Compound & Space group & Theory & mh* [m0] \\
\hline
monoclinic Fr2Se2TeV & C2/m & ML-r2SCAN+rVV10 & 6 \\
triclinic F3O3Tl3W & P1 & ML-r2SCAN & 2.5 \\
Cs3MnCl7 & P4/mbm & ML-r2SCAN+U+rVV10 & 4 \\
triclinic AcNbO6Ra2 & P1 & ML-r2SCAN & 3.0 \\